Estimates, from a fitted model

Lu₂Tl₂P₂TeO₁₁: ML-estimated C44 = 61 GPa
The reference value for the ML-estimated elastic constant c11 of Y₀.₂Nb₀.₈ is 198 GPa.